crystal  method  dens. [g/cm^3]
TaSiYON glass (15.2 at.% Ta, 13.4 at.% Si, 7.6 at.% Y, 38.2 at.% O and 25.5 at.% N)  an ML model of a learned potential  5.84
magnesium aluminum silicon oxide glass (Mg0.46Al0.42Si0.12O1.33)  an ML model of a learned potential  2.82
silicon yttrium oxide glass (Si0.75Y0.25O1.875)  an ML model of a learned potential  2.91
silicon tantalum titanium lanthanum oxide glass (Si0.74Ta0.16Ti0.05La0.05O2.055)  an ML model of a learned potential  3.18
amorphous Si52La30Mg18 oxide  an ML model of a learned potential  3.86
silicon yttrium aluminum oxide glass (Si0.56Y0.27Al0.17O1.78)  an ML model of a learned potential  3.14
SiMgON glass (31.4 at.% Si, 7.4 at.% Mg, 43.5 at.% O and 17.8 at.% N)  an ML model of a learned potential  2.60
magnesium lanthanum silicon oxide glass (Mg0.44La0.4Si0.16O1.36)  an ML model of a learned potential  4.63
amorphous Si37Sc26La25Ti12 oxide  an ML model of a learned potential  4.03
Te-Sb glass (23 at.% Sb, balance Te)  an ML model of a learned potential  6.09
silicon aluminum yttrium oxide glass (Si0.78Al0.14Y0.08O1.89)  an ML model of a learned potential  2.45
yttrium silicon tantalum aluminum oxide glass (Y0.46Si0.35Ta0.14Al0.05O1.815)  an ML model of a learned potential  4.63
SiMgON glass (34.4 at.% Si, 3.8 at.% Mg, 40.2 at.% O and 21.6 at.% N)  an ML model of a learned potential  2.61
Te-As glass (36 at.% As, balance Te)  an ML model of a learned potential  5.50
amorphous S14Ge16Se70  an ML model of a learned potential  3.70
Se-Ge-Ga-Te glass (22 at.% Ge, 15 at.% Ga and 14 at.% Te, balance Se)  an ML model of a learned potential  4.65
SrSiTaON glass (27.6 at.% Sr, 14.9 at.% Si, 2.7 at.% Ta, 36.2 at.% O and 18.6 at.% N)  an ML model of a learned potential  4.27
Ti-doped SiO2 glass (17 cation % Ti)  an ML model of a learned potential  2.31
AlSiON glass (29.9 at.% Al, 11.1 at.% Si, 43.1 at.% O and 15.9 at.% N)  an ML model of a learned potential  2.88
Si-Ti-O glass (cation ratio Si:Ti = 52:48)  an ML model of a learned potential  2.90
Te-Sb-As-Se glass (31 at.% Sb, 22 at.% As and 10 at.% Se, balance Te)  an ML model of a learned potential  5.68
amorphous Ir52Sr29Si19 oxide  an ML model of a learned potential  4.99
amorphous As17Ga15Ge7Se56S5  an ML model of a learned potential  4.30
amorphous Ga50Sb35Ta15 oxynitride with 40% N  an ML model of a learned potential  5.49